Approximate values from a learned model for real and hypothetical materials (not first-principles results).

When W2PdSi in Cmcm is calculated with ML-r²SCAN, the C<sub>12</sub> is 198 GPa.
When Ca<sub>3</sub>Sn<sub>2</sub>O<sub>7</sub> in #139 is calculated with ML-r²SCAN, the C<sub>12</sub> is 77 GPa.
When Ta<sub>4</sub>BSe<sub>8</sub> in #7 is calculated with ML-r2SCAN+rVV10, the C<sub>12</sub> is 31 GPa.
When GeTiSe4 in C2/m is calculated with ML-r2SCAN+rVV10, the C<sub>12</sub> is 18 GPa.
When Ac<sub>7</sub>PrBrCl<sub>7</sub>O<sub>8</sub> in #11 is calculated with ML-r²SCAN, the C<sub>12</sub> is 44 GPa.
When Zn<sub>2</sub>Zr<sub>2</sub>Rh<sub>3</sub> in #166 is calculated with ML-r²SCAN, the C<sub>12</sub> is 130 GPa.
We ran ML-r²SCAN on Ca<sub>3</sub>Pt<sub>2</sub>O<sub>4</sub> in #12 and found that its C<sub>12</sub> is 85 GPa.
When La3MnAlSe7 in P63 is calculated with ML-r2SCAN+rVV10, the C<sub>12</sub> is 30 GPa.
We ran ML-r2SCAN+U on MnNb2O6 in C2/c and found that its C<sub>12</sub> is 88 GPa.
We ran ML-r²SCAN on ordered Mg<sub>2</sub>Ge<sub>0.5</sub>Si<sub>0.5</sub> in #166 and found that its C<sub>12</sub> is 24 GPa.
We ran ML-r²SCAN on U2PtZnGe4 in Amm2 and found that its C<sub>12</sub> is 68 GPa.
We ran ML-r²SCAN on DyPtPd<sub>2</sub> in #71 and found that its C<sub>12</sub> is 126 GPa.
When Hf<sub>2</sub>Ni<sub>3</sub>Ga<sub>5</sub> in #36 is calculated with ML-r²SCAN, the C<sub>12</sub> is 98 GPa.
When Pd<sub>4</sub>Cu in #71 is calculated with ML-r²SCAN, the C<sub>12</sub> is 156 GPa.
When Sn<sub>2</sub>GeSb<sub>2</sub> in #1 is calculated with ML-r²SCAN, the C<sub>12</sub> is 27 GPa.
When Y<sub>2</sub>Rh<sub>4</sub>Cu<sub>2</sub>B in #139 is calculated with ML-r²SCAN, the C<sub>12</sub> is 111 GPa.
We ran ML-r²SCAN on YAu<sub>4</sub> in #87 and found that its C<sub>12</sub> is 104 GPa.
When KNbO(P<sub>2</sub>O<sub>7</sub>) in #14 is calculated with ML-r²SCAN, the C<sub>12</sub> is 18 GPa.
When Pd<sub>2</sub>SnTe<sub>3</sub> in #44 is calculated with ML-r2SCAN+rVV10, the C<sub>12</sub> is 50 GPa.
We ran ML-r²SCAN on MgNi<sub>2</sub>IrC in #123 and found that its C<sub>12</sub> is 123 GPa.
We ran ML-r²SCAN on MnAl<sub>4</sub>VTc in #148 and found that its C<sub>12</sub> is 89 GPa.
When AlTa<sub>2</sub>S<sub>4</sub> in #44 is calculated with ML-r²SCAN, the C<sub>12</sub> is 35 GPa.
We ran ML-r²SCAN on Ta<sub>3</sub>BSb in #63 and found that its C<sub>12</sub> is 138 GPa.
We ran ML-r2SCAN+U on CoNb2O6 in P42/mnm and found that its C<sub>12</sub> is 184 GPa.